ML estimates for materials that may not exist (not calculations)

According to ML-DFT-r2SCAN, a ScTa2B6(20-21) slab (space group P6/mmm) has a WF of 4.20 eV.
At the ML-DFT-r2SCAN level, La2Sc2SnRhO (space group C2/m) shows a rigidity modulus of 38.7 GPa.
According to ML-r²SCAN+U+rVV10, AlSeO4·5H2O (space group P-1) has an effective mass of holes of 13.3 m0.
According to ML-r²SCAN+rVV10, C15H12FeF3P4Te3S (space group P-1) has a me* of 6.8 m0.
At the ML-r²SCAN with HSE06 band edges level, an oxygen-site vacancy (V_O) in ordered Ba0.75Ca0.25O (space group Cmmm) (remark: further charges may be stable) shows a charge-state transition level (+1/0) referenced to the VBM of 3.40 eV.
At the ML-DFT-r2SCAN level, amorphous Se0.59Te0.25Si0.09As0.07 (remark: a learned potential made the glass) shows a static relative permittivity εr of 13.7.
At the ML model of the study of a defect (r²SCAN+rVV10, against HSE06's band edges) level, Cr on Zn's site in CdZnMn2Te4 (space group P-42m) (remark: further charges may be stable) shows an E_f(defect) at EF = (EV + EC)/2 for the most favorable chemical potentials of 0.87 eV.
According to ML-DFT-r2SCAN, La2Ir4ZnSn3 (space group P-4m2) has an estimated electronic band gap of 0.00 eV.
At the ML-DFT-r2SCAN level, Zn6O5 (space group P-1) shows a static relative permittivity of 15.3.
At the ML-r²SCAN+rVV10 level, a LaV3SnRu(110) slab (space group Ibam) shows a surface energy of 1.66 J/m2.
According to ML-r²SCAN+rVV10 with HSE06 band edges, SrSnO3(001) with a Ti(0001) overlayer has an n-type Schottky barrier height of -0.19 eV.
According to ML-DFT-HSE06, a CsSb2As2H3O12(111) slab (space group P2/c) (from the bulk band edges) has an ionization potential of 8.61 eV.